{"compound": "Ba2Ni6Al3", "space_group": "No. 189", "method": "ML-r²SCAN", "interband ε2 (1.25 eV)": 26}
{"compound": "SrCaSc2Se4", "space_group": "No. 150", "method": "ML-r2SCAN+rVV10", "interband ε2 (1.25 eV)": 4.8}
{"compound": "La2RhPd", "space_group": "No. 194", "method": "ML-r2SCAN+rVV10", "interband ε2 (1.25 eV)": 19}
{"compound": "SrCa3Ge4Sb4Rh8", "space_group": "No. 194", "method": "ML-r²SCAN", "interband ε2 (1.25 eV)": 23}
{"compound": "La3Zn2Ga9", "space_group": "No. 71", "method": "ML-r²SCAN", "interband ε2 (1.25 eV)": 40}
{"compound": "Ba2Cu7Al3", "space_group": "No. 10", "method": "ML-r²SCAN", "interband ε2 (1.25 eV)": 22}
{"compound": "Ta4Mn2B8MoPd", "space_group": "P4/mmm", "method": "ML-r²SCAN", "interband ε2 (1.25 eV)": 38}
{"compound": "Sr2Ag2BiP2Pd2", "space_group": "No. 6", "method": "ML-r2SCAN+rVV10", "interband ε2 (1.25 eV)": 13}